Compound	Space group	Theory	CBM effective mass [m₀]
TaSnLaO₆	No. 5	ML-DFT-r2SCAN	0.96
C₁₃H₁₉VO₄S	No. 4	ML-r2SCAN+rVV10	20.7
Mo₂Al₄O₉	No. 12	ML-DFT-r2SCAN	1.34
C₈H₇CuO₂S	No. 7	ML-r2SCAN+rVV10	3.7
AgRbCsSeCl	No. 186	ML-DFT-r2SCAN	0.29
MgSrTe₂	No. 10	ML-r2SCAN+rVV10	0.40
GaSiGeBSb₂	No. 19	ML-r2SCAN+rVV10, without spin-orbit coupling, over all directions	0.35
USr₂CsO₅	No. 71	ML-r2SCAN+U	2.18